| Formula | Functional | Remark | Predicted Tauc bandgap E_g [eV] |
|---|---|---|---|
| amorphous 55.9ZrO2–24.2Ta2O5–19.9SiO2 (mol%) | ML-r2SCAN with HSE06's shift | a learned potential made the glass; this method failed a lab check | 4.9 |
| amorphous 61.3Ta2O5–25.8WO3–12.9TiO2 (mol%) | ML-r2SCAN with HSE06's shift | a learned potential made the glass; this method failed a lab check | 4.3 |
| amorphous Y72Hf17Al11 oxide | ML-r2SCAN with HSE06's shift | a learned potential made the glass; this method failed a lab check | 5.4 |
| amorphous 64HfO2–25TiO2–11ZrO2 (mol%) | ML-r2SCAN with HSE06's shift | a learned potential made the glass; this method failed a lab check | 4.3 |
| amorphous Hf57Te43 oxynitride with 6% N | ML-r2SCAN with HSE06's shift | a learned potential made the glass; this method failed a lab check | 3.7 |
| amorphous N57Si43 oxide | ML-r2SCAN with HSE06's shift | a learned potential made the glass; this method failed a lab check | 4.7 |
| a-Sb33As12Co55 | ML-r2SCAN with HSE06's shift | a learned potential made the glass; this method failed a lab check | 2.1 |
| amorphous Ti33In20Si5Se42 | ML-r2SCAN with HSE06's shift | a learned potential made the glass; this method failed a lab check | 1.7 |